Estimates, from a fitted model

# ML-estimated fusion temperature [K]; ML-estimated Debye temperature [kelvins]; ML-estimated formation enthalpy [eV per atom]; ML-estimated volume per atom [Å³ per atom]
Dy2Al3Ti is 1562, 356, -0.48, 20.8
Br2 Re1 is 841, 135, -0.38, 26.8
Cr1 Ga3 Gd1 P3 Sb3 is 1154, 275, -0.50, 21.6
Eu2S3 is 1834, 264, -2.18, 22.3
Ag2 Mn1 S4 Sn1 is 1134, 210, -0.51, 23.4
Ga5 Ni1 is 614, 329, -0.20, 16.17
Cl5 K3 Mn1 is 806, 230, -2.05, 28.0
Ca1 I3 Rb1 is 845, 125, -1.82, 42.6
La1 O1 (space group Fm-3m, #225) is 2685, 355, -3.13, 17.12
Gd3Cd0.5Ge0.25Si0.75S7 is 1547, 283, -1.78, 21.6
Dy0.04Ho0.96Br3 is 1136, 143, -2.18, 34.0
CuLa (space group P63/mmc) is 965, 169, -0.15, 24.6
O3RbSb is 1679, 340, -1.84, 16.20
HfP0.2N0.8Cl0.7 is 1791, 278, -1.94, 16.96
Br3 Cd1 K1 is 703, 155, -1.48, 30.3
Ga1 O2 is 1603, 580, -1.75, 10.30